ML estimates for real and hypothetical materials.

With ML-DFT-r2SCAN, we obtain for AgRhSnS$_4$ (Imma) (remark: without LO-TO splitting) a highest Γ-point phonon frequency of 376 cm^-1.
Calculations on a thulium-on-aluminum substitution in AlF$_3$ (aluminum fluoride) (R-3c) with ML-r2SCAN with HSE06 band edges (remark: further charges may be stable; 4f levels left out) yield a charge-state transition level (0/−) referenced to the VBM of 9.2 eV.
Calculations on a Mg$_3$Sn$_7$B$_2$(10-11) slab (R-3m) with ML-DFT-r2SCAN yield a work function Φ of 4.1 eV.
With ML-DFT-HSE06, we obtain for a Ba$_2$SrC$_4$N$_2$(001) slab (P2$_1$/c) (from the bulk band edges) an ionization potential (IP) of 3.5 eV.